Rough figures, taken from calculations and perturbed at random

crystal; system; method; remark; result
Hf0.5Zr0.5O2 in hafnia's polar orthorhombic form, with Hf and Zr in alternate (001) planes; 1NN complex of F at a site normally held by O with Al at a site normally held by Zr; approximate HSE06; -; +1/0 level, VBM-referenced 0.35 eV
4H-SiC; Si vacancy; approximate HSE06; v_Si can rearrange into a lower defect; -1/-2 level relative to the VBM 2.6 eV